Machine-learning estimates for possibly hypothetical materials.

hexagonal RbBaTiTaO6 [P63/mmc] by ML-r2SCAN => lattice contribution to the thermal conductivity at 300 K (directional average, single isotope per element, r2SCAN + BTE) 3.8 W/(m K)
orthorhombic K3Na2SnBi3(012) surface [Ibca], from the bulk band edges by ML-r2SCAN => valence band maximum below the vacuum level 3.05 eV
rhombohedral indium(III) oxide (In2O3) [R-3c], interstitial Cu atom by ML-HSE06 (remark: further charges may be stable) => ε(1+/0) − E_v 2.78 eV
monoclinic barium carbonate (BaCO3) [P21/m], Ba diffusion via vacancies, ion charge: 3, path: the easiest by ML-r2SCAN on a learned potential's paths => E_mig 1.19 eV
monoclinic CsAlSeS(110) surface [Cc], from the bulk band edges by ML-r2SCAN+rVV10 => valence band maximum below the vacuum level 4.41 eV
Zn0.5625Cd0.4375Se/Cd0.5625Mg0.4375S0.9375Te0.0625 heterojunction, (001) orientation, at the in-plane lattice constant of CdSe by ML-HSE06 + SOC (remark: this method failed a lab check) => VBO (Zn0.5625Cd0.4375Se − Cd0.5625Mg0.4375S0.9375Te0.0625) 0.44 eV
amorphous Zr41Se31Te28 by ML-r2SCAN (remark: a learned potential made the glass) => static relative permittivity 21.6
amorphous Ni23Ta55Si22 by ML-r2SCAN (remark: a learned potential made the glass) => formation energy relative to the pure elements -0.25 eV atom⁻¹
monoclinic Tl3UGe2O6 [C2/m] by ML-r2SCAN+rVV10 => effective mass of a hole (m*_h) 1.86 m_0
orthorhombic YCo2Ca5 [Immm] by ML-r2SCAN => predicted VBM–CBM gap 0.00 eV
cubic Ag3TaS4 [P-43m], W incorporated on the Ta sublattice by ML-r2SCAN+rVV10 with HSE06 band edges (remark: further charges may be stable) => ε(0/1-) − E_v 2.44 eV
orthorhombic La3Ag5 [Cmcm] by ML-r2SCAN => predicted VBM–CBM gap 0.00 eV
Fd-3m LiGa(110) on I-42d MgGeAs2(110) by ML-r2SCAN+rVV10 with HSE06 band edges (remark: this method failed a lab check) => electron injection barrier 0.55 eV
tetragonal Ti3Pt5 [P4/mmm], one platinum and one titanium atom with their lattice sites swapped, charge: 0 by ML-r2SCAN => antisite pair formation energy (nearby sites) 1.46 eV
GaP0.6875Sb0.3125/Al0.8125Ga0.1875As on AlAs(001) by ML-HSE06 + SOC (remark: this method failed a lab check) => VBO (GaP0.6875Sb0.3125 − Al0.8125Ga0.1875As) 0.66 eV
MgSc3ZnSN2 [Cm] by ML-r2SCAN => modulus of elasticity in shear 70 GPa